HfN10Ta2Ti7 [P-31m]
functional: ML-r²SCAN
bulk modulus: 302 GPa

ScMnBr [P-3m1]
functional: ML-r2SCAN+rVV10
bulk modulus: 32 GPa